{"formula": "HfSeS", "sg": "P63mc", "xc": "ML-r²SCAN+rVV10", "predicted gap slope with log volume [eV]": 3.1}
{"formula": "Cs2SnF6", "sg": "P42/mnm", "xc": "ML-r²SCAN", "predicted gap slope with log volume [eV]": -1.4}
{"formula": "triclinic Y2Zn(SO4)2(TeO3)2", "sg": "#2", "xc": "ML-r²SCAN+U", "predicted gap slope with log volume [eV]": 0.4}
{"formula": "triclinic BaNi2HgTeF6", "sg": "#2", "xc": "ML-r²SCAN+U", "predicted gap slope with log volume [eV]": 0.2}